- non-crystalline Ga–Ge–Te (26 at.% Ga, 27 at.% Ge and 47 at.% Te): ML-r²SCAN+D3 (remark: a learned potential made the glass) energy of formation -0.15 eV atom⁻¹
- amorphous SiO2/HfO2 gate stack with 75% Mg–25% C oxide dipole layer: ML-r2SCAN (remark: a learned potential made the glass; this method failed a lab check; the HfO2 is largely crystalline) gate threshold voltage shift -0.355 V